compound & symmetry & case & method & remark & result \\
\hline
GaSb0.6875As0.3125/In0.25Al0.75As0.125Sb0.875 heterojunction, strained to InAs0.75P0.25 (110) & - & - & ML-HSE06+SOC & this method failed a lab check & electron barrier from the first layer into the second 0.63 eV \\
KNbO3/CaGe0.25Ti0.75O3 heterojunction, strained to YScO3 (001) & - & - & an ML model of a dielectric-dependent hybrid+SOC & this method failed a lab check & electron barrier from the first layer into the second 0.92 eV \\
Ga2AgIr3 & R-3m & (21-31)-oriented surface & ML-r2SCAN meta-GGA & - & surface energy 1.58 J/m² \\
cubic NdZn(110)/SiC(110) (F-43m) junction & - & - & ML-r2SCAN+rVV10 & this method failed a lab check & work of separation 2.93 J/m² \\